Machine-learning estimates, not calculations

compound & space group & system & functional & remark & result \\
\hline
monoclinic ZrO2 & P21/c & Ba on Zr's site next to interstitial Cu & surrogate HSE06 hybrid DFT & shallow levels aren't counted & transition level above valence band (+3/+2) 0.46 eV \\
HfO$_4$Zr & No. 7 & Li replacing Hf complexed with Si replacing O, chemically ordered alloy & ML-HSE06 hybrid DFT & - & binding energy (positive if they attract) (Li_Hf(-3) + Si_O(0) → Li_Hf–Si_O(-3)) 1.04 eV \\
beta-Ga2O3 & C2/m & I on O's site next to Mo on Ga's site & ML-HSE06 hybrid DFT & - & binding energy (positive if they attract) (between neutral defects) 0.2 eV \\
cubic O$_3$Sc$_2$ & No. 206 & Na replacing Sc complexed with an interstitial H atom & ML-HSE06 hybrid DFT & - & binding energy (positive if they attract) (Na_Sc(-2) + H_i(+1) → Na_Sc–H_i(-1)) 0.95 eV \\
theta-Al$_2$O$_3$ & - & S replacing O complexed with an Al monovacancy & surrogate HSE06 hybrid DFT & shallow levels aren't counted & transition level above valence band (+1/0) 1.89 eV \\
In2O3 & Ia-3 & Ba migration by the interstitial mechanism, bixbyite, charge +2 & ML-predicted HSE06 hybrid DFT & - & migration barrier 1.93 eV \\
SeZn & - & Re$_{i}$ migration, +1 charge state & ML-HSE06 hybrid DFT & - & migration barrier 1.13 eV \\
α-quartz O$_2$Si & No. 154 & diffusion of O-site P via O vacancies, +1 charge state & ML-estimated HSE06 hybrid DFT & - & migration barrier 4.06 eV \\
monoclinic HfO$_2$ & - & Br replacing O complexed with Lu replacing Hf & estimated HSE06 hybrid DFT & - & binding energy (positive if they attract) (Fermi level at the conduction band's bottom) 0.21 eV \\
CaF$_2$ & No. 225 & Ba replacing Ca complexed with C replacing Ca & ML-HSE06 hybrid DFT & - & binding energy (positive if they attract) (between neutral defects) 0.5 eV \\
A-La$_2$O$_3$ & - & C replacing O complexed with an interstitial F atom & ML-estimated HSE06 hybrid DFT & - & binding energy (positive if they attract) (C_O(0) + F_i(-1) → C_O–F_i(-1)) 0.96 eV \\
zinc-blende GeSi & No. 216 & P replacing Si complexed with an interstitial K atom, chemically ordered alloy & ML-estimated HSE06 hybrid DFT & - & binding energy (positive if they attract) (Fermi level at the valence band's top) -0.34 eV \\
3C-CSi & No. 216 & Be replacing Si complexed with Ge replacing C & estimated HSE06 hybrid DFT & - & binding energy (positive if they attract) (Fermi level at mid-gap) 1.35 eV \\
CdTe & - & Br replacing Te complexed with F replacing Te & ML-predicted HSE06 hybrid DFT & - & binding energy (positive if they attract) (Br_Te(+1) + F_Te(-1) → Br_Te–F_Te(0)) 0.59 eV \\
OZn & - & Cu replacing Zn complexed with Mo replacing Zn & estimated HSE06 hybrid DFT & - & binding energy (positive if they attract) (Cu_Zn(0) + Mo_Zn(+2) → Cu_Zn–Mo_Zn(+2)) 0.22 eV \\
rhombohedral LaAlO3 & R-3c & Be on La's site next to Ge on La's site & estimated HSE06 hybrid DFT & - & binding energy (positive if they attract) (between neutral defects) 3.8 eV \\
Si & - & Pd on a lattice site complexed with Pd on a lattice site & surrogate HSE06 hybrid DFT & shallow levels aren't counted & transition level above valence band (-1/-2) 1.06 eV \\
α-quartz GeO$_2$ & No. 152 & Lu$_{i}$ migration, +3 charge state & ML-r2SCAN meta-GGA & - & migration barrier 0.63 eV \\
cubic CeO$_2$ & - & Sn replacing Ce complexed with Sr replacing Ce & ML-estimated HSE06 hybrid DFT & - & binding energy (positive if they attract) (Sn_Ce(0) + Sr_Ce(0) → Sn_Ce–Sr_Ce(0)) 0.67 eV \\
diamond (C) & - & Mg on a lattice site complexed with an interstitial Cl atom & ML-predicted HSE06 hybrid DFT & - & binding energy (positive if they attract) (Mg_C(-1) + Cl_i(0) → Mg_C–Cl_i(-1)) 4.36 eV \\
AlN & - & Ga replacing Al complexed with W replacing Al & estimated HSE06 hybrid DFT & - & binding energy (positive if they attract) (Ga_Al(0) + W_Al(+3) → Ga_Al–W_Al(+3)) -0.11 eV \\
Ge & - & Na on a lattice site complexed with an interstitial F atom & ML-HSE06 hybrid DFT & - & binding energy (positive if they attract) (Na_Ge(-1) + F_i(-1) → Na_Ge–F_i(-2)) 0.99 eV \\
rock-salt CTa & No. 225 & diffusion of C-site Nb via C vacancies & ML-estimated r2SCAN meta-GGA & - & migration barrier 4.2 eV \\
sinoite (N$_2$OSi$_2$) & - & F replacing N complexed with Fe replacing Si & ML-estimated HSE06 hybrid DFT & - & binding energy (positive if they attract) (F_N(+2) + Fe_Si(-1) → F_N–Fe_Si(+1)) 2.45 eV \\